Per our discussion, P0.99Sb0.01 has an ML-estimated φ of 4.55 eV.